Estimates for ideal, clean interfaces

## P21212 Pd7Se4(110) on Pm-3m AuZn(110)
ML-estimated r2SCAN+rVV10 results
work of separation: 2.1 J/m²

## MgI2(0001) [P-3m1]/MgO2H2(0001) [P-3m1] junction
ML-estimated r2SCAN+rVV10 results
work of separation: 0.2 J/m²

## FePd(001) [P4/mmm]/Cu3Au(100) [Pm-3m] junction
ML-estimated r2SCAN+rVV10 results
work of separation: 4.5 J/m²

## VIr3(111) [Pm-3m]/MnIr(101) [P4/mmm] junction
ML-estimated r2SCAN+rVV10 results
work of separation: 5.6 J/m²

## PtIn2(110) [Fm-3m]/KBr(110) [Fm-3m] junction
ML-estimated r2SCAN+rVV10 results
remark: this method failed a lab check: work of separation
work of separation: 0.4 J/m²

## Cu(100) [Fm-3m]/HgF2(100) [Fm-3m] junction
ML-estimated r2SCAN+rVV10 results
remark: this method failed a lab check: work of separation
work of separation: 2.2 J/m²

## Fm-3m Rb2Se(110) on P213 RuSi(110)
ML-estimated r2SCAN+rVV10 results
work of separation: 0.9 J/m²

## Sn(110) [I4_1/amd]/Pm(0001) [P6_3/mmc] junction
ML-estimated r2SCAN+rVV10 results
work of separation: 2.4 J/m²